In place of calculations or measurements, all entries below give a machine-learned model's estimate of what the named method would yield. Some random noise has been added.

In the case of N substituting for Si placed at the amorphous Ga2O3-on-Si(001) interface (remark: an idealized interface; a learned potential made the glass), the energy of segregation (dopant at the optimal interface site minus dopant in the semiconductor) from surrogate r2SCAN is -2.0 eV.
At the surrogate HSE06 level, the binding energy (separated minus paired, all defects neutral) for an interstitial Na atom taken up by a vacant Zn site in zinc-blende ZnSe is 3.60 eV.
Here the bulk-to-interface transfer energy (dopant energy at the best interface site minus that in the semiconductor) for Te occupying one Si site at the buried interface of Pb (fcc)-covered Si(111) (remark: an idealized interface) is given by surrogate r2SCAN as -2.2 eV.
The value we adopt for the surrogate r2SCAN dopant segregation energy (best interface site relative to the semiconductor interior, negative if the interface is preferred) of one Be atom in place of a host Si atom at the junction of Sb (arsenic type) and Si(111) (remark: an idealized interface) is -1.3 eV.
Method: surrogate HSE06; property: pairing energy (isolated neutral defects minus neutral pair, positive if bound); structure: a pair of adjacent defects in germanium comprising Zr on the Ge sublattice and interstitial Ti; value: about 2.1 eV.
For a system consisting of the TiN(001)-on-Si-ended V3Si(111) (A15 structure) interface carrying 5.3e14 O atoms per square centimetre (remark: this method has passed no lab check, and failed one on pairs that react), the surrogate r2SCAN+rVV10 work of separation after relaxation is about 2.04 J/m².
Surrogate HSE06 puts the neutral-state binding energy for Co substituting for Zr directly beside a vacancy on the O sublattice in monoclinic ZrO2 at about 3.9 eV.
As for the Pt/Si(110) heterointerface hosting an extra O atom between lattice sites (remark: an idealized interface), the segregation energy (final minus initial energy as the dopant leaves the semiconductor interior for the best interface site) with surrogate r2SCAN comes out at -1.3 eV.
Note on tetragonal zirconia-type HfO2(101) covered first with 1.3e15 atoms/cm² of Cl and then with In(101) (remark: not checked against measurements): relaxed film-substrate work of separation with surrogate r2SCAN is about 0.1 J/m².
The surrogate r2SCAN+rVV10 value of the relaxed film-substrate work of separation for Mg(0001) bonded to HfO2(-111) (baddeleyite structure) with 4.6 atoms/nm² of Cl in between (remark: this method failed a lab check: a work of adhesion's change between two substrates) is 0.80 J/m².
With surrogate r2SCAN, the work of separation (relaxed separated slabs minus the joined interface, per unit area, with the impurity on its preferred side) for Cu(111) bonded to β-gallia-type Ga2O3(010) with S at 8.0 atoms per nm² in between (remark: not checked against measurements) is 0.3 J/m2.
The relaxed separation work (lower of the values for leaving the impurity on the film or on the substrate) obtained with surrogate r2SCAN+rVV10 for a film of Fe(110) on rock salt-type HfC(001) with 4.0e14 H atoms per square centimetre at the interface (remark: this method has passed no lab check, and failed one on pairs that react) is 2.9 J/m2.
